Surrogate-model predictions

| crystal | method | remark | result |
|---|---|---|---|
| trigonal SiTe2(01-11)/cubic Sc3InN(110) interface | ML-predicted r2SCAN+rVV10 | - | work of interfacial separation 2.15 J m⁻² |
| hexagonal Ti3Al(0001)/hexagonal Ti2AlN(0001) interface | ML-predicted r2SCAN+rVV10 | - | work of interfacial separation 4.88 J m⁻² |
| trigonal Se(10-10)/tetragonal BaTe2(112) interface | ML-predicted r2SCAN+rVV10 | - | work of interfacial separation 0.41 J m⁻² |
| cubic BaTe(100)/cubic CaO(100) interface | ML-predicted r2SCAN+rVV10 | - | work of interfacial separation 0.48 J m⁻² |
| hexagonal Ta3AlC2(0001)/hexagonal Zr5Al3C(0001) interface | ML-predicted r2SCAN+rVV10 | - | work of interfacial separation 4.4 J m⁻² |
| rhombohedral Ba2NF(01-12)/rhombohedral InSe(0001) interface | ML-predicted r2SCAN+rVV10 | - | work of interfacial separation 0.43 J m⁻² |
| cubic Ir(110)/tetragonal Bi2MgO6(100) interface | ML-predicted r2SCAN+rVV10 | this method failed a lab check: work of separation | work of interfacial separation 3.7 J m⁻² |
| tetragonal CuAl2(101)/orthorhombic Ag3Sn(001) interface | ML-predicted r2SCAN+rVV10 | - | work of interfacial separation 1.91 J m⁻² |
| Fm-3m Co2FeSi(110) on P-3m1 Ag2F(10-10) | ML-predicted r2SCAN+rVV10 | - | work of interfacial separation 2.21 J m⁻² |
| cubic CuI(100)/cubic ZnGa2O4(100) interface | ML-predicted r2SCAN+rVV10 | - | work of interfacial separation 0.9 J m⁻² |
| V(110)/BaO-ended BaSnO3(001) (cubic perovskite structure) | ML-predicted r2SCAN+rVV10 | this method failed a lab check: a work of adhesion's change between two substrates | work of separation (WoS) 1.48 J m⁻² |
| hexagonal AlB2(0001)/tetragonal MgH2(110) interface | ML-predicted r2SCAN+rVV10 | this method failed a lab check: work of separation | work of interfacial separation 1.02 J m⁻² |
| hexagonal LaGa2(0001)/hexagonal Zr(0001) interface | ML-predicted r2SCAN+rVV10 | - | work of interfacial separation 3.34 J m⁻² |
| Pnnm RuSb2(010) on R-3m CdCl2(0001) | ML-predicted r2SCAN+rVV10 | - | work of interfacial separation 0.25 J m⁻² |
| TaN(10-10) (P-6m2)/cubic SrMg(110) interface | ML-predicted r2SCAN+rVV10 | - | work of interfacial separation 1.93 J m⁻² |
| tetragonal TiAlN2(001) [rock salt (100)]/hexagonal SrAs(10-10) interface | ML-predicted r2SCAN+rVV10 | this method failed a lab check: work of separation | work of interfacial separation 1.14 J m⁻² |